# Predictions of a model fitted to DFT for known or invented materials

| compound | method | Φ_Bn [eV] |
|---|---|---|
| Pd(001) on La2O3(0001) (A-type sesquioxide structure) | ML-r2SCAN+rVV10 with HSE06 band edges | 2.8 |
| Zn(0001) on a Ca-terminated CaTiO3(010) substrate | ML-r2SCAN+rVV10 with HSE06 band edges | 0.9 |
| Ag(001) on a MgF2(101) substrate | ML-r2SCAN+rVV10 with HSE06 band edges | 2.9 |
| Na(110) on a tetragonal zirconia-type ZrO2(101) substrate | ML-r2SCAN+rVV10 with HSE06 band edges | 0.6 |
| Sn(100) on a WO3(−101) substrate | ML-r2SCAN+rVV10 with HSE06 band edges | 0.0 |
| Ca(111) on a BaO(110) substrate | ML-r2SCAN+rVV10 with HSE06 band edges | -0.1 |
| NiAl(110) on a PbWO4(001) substrate | ML-r2SCAN+rVV10 with HSE06 band edges | 1.3 |
| Os(0001) on an AlF3(11−20) substrate | ML-r2SCAN+rVV10 with HSE06 band edges | 2.4 |
| Tl(0001) on a PbWO4(001) substrate | ML-r2SCAN+rVV10 with HSE06 band edges | 0.8 |
| Cr(110) on Pb-ended PbTiO3(100) (tetragonal perovskite structure) | ML-r2SCAN+rVV10 with HSE06 band edges | 0.6 |
| Ag(111) on an YPO4(100) substrate | ML-r2SCAN+rVV10 with HSE06 band edges | 3.6 |
| Cu(111) on GaPO4(01−12) (berlinite structure) | ML-r2SCAN+rVV10 with HSE06 band edges | 2.5 |
| Ni(001) on Y2O3(110) (bixbyite structure) | ML-r2SCAN+rVV10 with HSE06 band edges | 2.3 |
| NiAl(110) on a SrHfO3(001) substrate | ML-r2SCAN+rVV10 with HSE06 band edges | 1.9 |
| Ca(111) on a MgTiO3(10−14) substrate | ML-r2SCAN+rVV10 with HSE06 band edges | 0.6 |
| Al3Sc(111) on a corundum-type Al2O3(0001) substrate | ML-r2SCAN+rVV10 with HSE06 band edges | 4.6 |